Machine-learning estimates, not calculations

1. diamond cubic Si (Fd-3m), interstitial Co next to interstitial Mn: ML-predicted HSE06 hybrid DFT binding energy (energy released on pairing) for Coᵢ⁰ + Mnᵢ⁰ ⇌ (Coᵢ-Mnᵢ)⁰ 0.75 eV
2. m-HfO₂, Y–vacancy defect pair (Y_{Hf}–V_{Hf}): ML-estimated HSE06 hybrid DFT binding energy (energy released on pairing) for Y_{Hf}⁻¹ + V_{Hf}⁻⁴ ⇌ (Y_{Hf}-V_{Hf})⁻⁵ -0.62 eV
3. 4H-SiC, Ga–Sn defect pair (Ga_{C}–Sn_{Si}): surrogate HSE06 hybrid DFT (remark: shallow levels aren't counted) (+1/+2) double donor level below the conduction band 2.97 eV
4. wurtzite GaN (P63mc), As on Ga's site next to As on N's site: ML-HSE06 hybrid DFT binding energy (energy released on pairing) for As_{Ga}⁰ + As_{N}⁰ ⇌ (As_{Ga}-As_{N})⁰ 0.79 eV